Q: What does ML-HSE06 + spin-orbit coupling give for Si0.875Ge0.125/Al0.375Ga0.625As on Si0.15625Ge0.84375(001) (remark: this method failed a lab check)?
A: The valence-band edge of Si<sub>0.875</sub>Ge<sub>0.125</sub> above that of Al<sub>0.375</sub>Ga<sub>0.625</sub>As is 0.16 eV.

Q: What does ML-HSE06 + spin-orbit coupling give for CdSe0.8125Te0.1875/MgSe0.4375Te0.5625 on MgTe(001) (remark: this method failed a lab check)?
A: The valence-band edge of CdSe<sub>0.8125</sub>Te<sub>0.1875</sub> above that of MgSe<sub>0.4375</sub>Te<sub>0.5625</sub> is 0.37 eV.

Q: What does ML-HSE06 + spin-orbit coupling give for the In<sub>0.3125</sub>Al<sub>0.6875</sub>N/In<sub>0.375</sub>Ga<sub>0.625</sub>N heterojunction (substrate: Al<sub>0.4375</sub>Ga<sub>0.5625</sub>N(10−10)) (remark: this method failed a lab check)?
A: The valence-band edge of In<sub>0.3125</sub>Al<sub>0.6875</sub>N above that of In<sub>0.375</sub>Ga<sub>0.625</sub>N is -0.43 eV.

Q: What does ML-HSE06 + spin-orbit coupling give for the In<sub>0.5</sub>Al<sub>0.5</sub>As/AlAs<sub>0.9375</sub>P<sub>0.0625</sub> heterojunction (substrate: GaAs(001)) (remark: this method failed a lab check)?
A: The valence-band edge of In<sub>0.5</sub>Al<sub>0.5</sub>As above that of AlAs<sub>0.9375</sub>P<sub>0.0625</sub> is 0.48 eV.

Q: What does ML-HSE06 + spin-orbit coupling give for the In<sub>0.1875</sub>Ga<sub>0.8125</sub>As/In<sub>0.3125</sub>Al<sub>0.6875</sub>As heterojunction (substrate: GaAs<sub>0.875</sub>Sb<sub>0.125</sub>(001)) (remark: this method failed a lab check)?
A: The valence-band edge of In<sub>0.1875</sub>Ga<sub>0.8125</sub>As above that of In<sub>0.3125</sub>Al<sub>0.6875</sub>As is 0.31 eV.

Task: estimate the ML-HSE06 + spin-orbit coupling result for the Al<sub>0.1875</sub>Ga<sub>0.8125</sub>N/In<sub>0.375</sub>Ga<sub>0.625</sub>N heterojunction (substrate: GaN(0001)) (remark: this method failed a lab check).
Answer: valence-band edge of Al<sub>0.1875</sub>Ga<sub>0.8125</sub>N above that of In<sub>0.375</sub>Ga<sub>0.625</sub>N -0.54 eV

Q: What does ML-HSE06 + spin-orbit coupling give for the In<sub>0.125</sub>Al<sub>0.25</sub>Ga<sub>0.625</sub>As/In<sub>0.375</sub>Ga<sub>0.625</sub>As heterojunction (substrate: Ge(001)) (remark: this method failed a lab check)?
A: The valence-band edge of In<sub>0.125</sub>Al<sub>0.25</sub>Ga<sub>0.625</sub>As above that of In<sub>0.375</sub>Ga<sub>0.625</sub>As is -0.23 eV.

Task: estimate the ML-HSE06 + spin-orbit coupling result for the In<sub>0.6875</sub>Ga<sub>0.3125</sub>As/Cd<sub>0.6875</sub>Mg<sub>0.3125</sub>S<sub>0.75</sub>Te<sub>0.25</sub> heterojunction (substrate: GaAs(001)) (remark: this method failed a lab check).
Answer: valence-band edge of In<sub>0.6875</sub>Ga<sub>0.3125</sub>As above that of Cd<sub>0.6875</sub>Mg<sub>0.3125</sub>S<sub>0.75</sub>Te<sub>0.25</sub> 0.89 eV

Task: estimate the ML-HSE06 + spin-orbit coupling result for the In<sub>0.125</sub>Al<sub>0.1875</sub>Ga<sub>0.6875</sub>As<sub>0.1875</sub>Sb<sub>0.8125</sub>/GaSb heterojunction (substrate: GaSb(110)) (remark: this method failed a lab check).
Answer: valence-band edge of In<sub>0.125</sub>Al<sub>0.1875</sub>Ga<sub>0.6875</sub>As<sub>0.1875</sub>Sb<sub>0.8125</sub> above that of GaSb -0.15 eV

Q: What does ML-HSE06 + spin-orbit coupling give for the In<sub>0.0625</sub>Al<sub>0.25</sub>Ga<sub>0.6875</sub>As/Al<sub>0.875</sub>Ga<sub>0.125</sub>P heterojunction (substrate: AlAs(001)) (remark: this method failed a lab check)?
A: The valence-band edge of In<sub>0.0625</sub>Al<sub>0.25</sub>Ga<sub>0.6875</sub>As above that of Al<sub>0.875</sub>Ga<sub>0.125</sub>P is 0.69 eV.

Task: estimate the ML-HSE06 + spin-orbit coupling result for In0.125Ga0.875Sb/In0.875Al0.125As0.8125Sb0.1875 on InP(001) (remark: this method failed a lab check).
Answer: valence-band edge of In<sub>0.125</sub>Ga<sub>0.875</sub>Sb above that of In<sub>0.875</sub>Al<sub>0.125</sub>As<sub>0.8125</sub>Sb<sub>0.1875</sub> 0.61 eV

Task: estimate the ML-HSE06 + spin-orbit coupling result for AlSb/AlP0.125Sb0.875 on GaSb(001) (remark: this method failed a lab check).
Answer: valence-band edge of AlSb above that of AlP<sub>0.125</sub>Sb<sub>0.875</sub> 0.08 eV

Q: What does ML-HSE06 + spin-orbit coupling give for the In<sub>0.5</sub>Al<sub>0.5</sub>As/In<sub>0.1875</sub>Al<sub>0.8125</sub>As<sub>0.5625</sub>Sb<sub>0.4375</sub> heterojunction (substrate: GaSb(001)) (remark: this method failed a lab check)?
A: The valence-band edge of In<sub>0.5</sub>Al<sub>0.5</sub>As above that of In<sub>0.1875</sub>Al<sub>0.8125</sub>As<sub>0.5625</sub>Sb<sub>0.4375</sub> is -0.16 eV.

Task: estimate the ML-HSE06 + spin-orbit coupling result for the In<sub>0.1875</sub>Al<sub>0.625</sub>Ga<sub>0.1875</sub>As<sub>0.375</sub>P<sub>0.625</sub>/In<sub>0.4375</sub>Ga<sub>0.5625</sub>P heterojunction (substrate: GaAs(001)) (remark: this method failed a lab check).
Answer: valence-band edge of In<sub>0.1875</sub>Al<sub>0.625</sub>Ga<sub>0.1875</sub>As<sub>0.375</sub>P<sub>0.625</sub> above that of In<sub>0.4375</sub>Ga<sub>0.5625</sub>P -0.12 eV

Q: What does ML-HSE06 + spin-orbit coupling give for In0.1875Al0.1875Ga0.625As/GaAs0.5Sb0.5 on InP(001) (remark: this method failed a lab check)?
A: The valence-band edge of In<sub>0.1875</sub>Al<sub>0.1875</sub>Ga<sub>0.625</sub>As above that of GaAs<sub>0.5</sub>Sb<sub>0.5</sub> is -0.38 eV.

Q: What does ML-HSE06 + spin-orbit coupling give for the In<sub>0.8125</sub>Ga<sub>0.1875</sub>As/In<sub>0.625</sub>Ga<sub>0.375</sub>P heterojunction (substrate: InP(110)) (remark: this method failed a lab check)?
A: The valence-band edge of In<sub>0.8125</sub>Ga<sub>0.1875</sub>As above that of In<sub>0.625</sub>Ga<sub>0.375</sub>P is 0.44 eV.

Q: What does ML-HSE06 + spin-orbit coupling give for the CdS/AlAs<sub>0.5625</sub>P<sub>0.4375</sub> heterojunction (substrate: AlAs<sub>0.625</sub>P<sub>0.375</sub>(001)) (remark: this method failed a lab check)?
A: The valence-band edge of CdS above that of AlAs<sub>0.5625</sub>P<sub>0.4375</sub> is -0.74 eV.

Task: estimate the ML-HSE06 + spin-orbit coupling result for the Mg<sub>0.1875</sub>Zn<sub>0.8125</sub>O/GaN heterojunction (substrate: GaN(0001)) (remark: this method failed a lab check).
Answer: valence-band edge of Mg<sub>0.1875</sub>Zn<sub>0.8125</sub>O above that of GaN -0.06 eV

Task: estimate the ML-HSE06 + spin-orbit coupling result for the GaAs<sub>0.125</sub>Sb<sub>0.875</sub>/Al<sub>0.375</sub>Ga<sub>0.625</sub>Sb heterojunction (substrate: Si<sub>0.75</sub>Ge<sub>0.25</sub>(001)) (remark: this method failed a lab check).
Answer: valence-band edge of GaAs<sub>0.125</sub>Sb<sub>0.875</sub> above that of Al<sub>0.375</sub>Ga<sub>0.625</sub>Sb 0.08 eV

Q: What does ML-HSE06 + spin-orbit coupling give for the InAs/AlAs<sub>0.6875</sub>Sb<sub>0.3125</sub> heterojunction (substrate: In<sub>0.75</sub>Al<sub>0.25</sub>As(001)) (remark: this method failed a lab check)?
A: The valence-band edge of InAs above that of AlAs<sub>0.6875</sub>Sb<sub>0.3125</sub> is 0.13 eV.

Task: estimate the ML-HSE06 + spin-orbit coupling result for the In<sub>0.125</sub>Al<sub>0.0625</sub>Ga<sub>0.8125</sub>Sb/In<sub>0.125</sub>Al<sub>0.875</sub>As<sub>0.375</sub>Sb<sub>0.625</sub> heterojunction (substrate: AlSb(001)) (remark: this method failed a lab check).
Answer: valence-band edge of In<sub>0.125</sub>Al<sub>0.0625</sub>Ga<sub>0.8125</sub>Sb above that of In<sub>0.125</sub>Al<sub>0.875</sub>As<sub>0.375</sub>Sb<sub>0.625</sub> 0.47 eV

Q: What does ML-HSE06 + spin-orbit coupling give for Si0.09375Ge0.90625/GaSb on GaSb(110) (remark: this method failed a lab check)?
A: The valence-band edge of Si<sub>0.09375</sub>Ge<sub>0.90625</sub> above that of GaSb is 0.12 eV.

Task: estimate the ML-HSE06 + spin-orbit coupling result for In0.1875Ga0.8125As0.0625Sb0.9375/InAs on InAs(110) (remark: this method failed a lab check).
Answer: valence-band edge of In<sub>0.1875</sub>Ga<sub>0.8125</sub>As<sub>0.0625</sub>Sb<sub>0.9375</sub> above that of InAs 0.67 eV

Task: estimate the ML-HSE06 + spin-orbit coupling result for the Si<sub>0.46875</sub>Ge<sub>0.53125</sub>/Si heterojunction (substrate: Si<sub>0.8125</sub>Ge<sub>0.1875</sub>(001)) (remark: this method failed a lab check).
Answer: valence-band edge of Si<sub>0.46875</sub>Ge<sub>0.53125</sub> above that of Si 0.47 eV